At the ML-DFT (r2SCAN) level, the (0001) face of AlMgRh₂ in P6₃/mmc, #194 shows a surface energy of 1.52 J/m².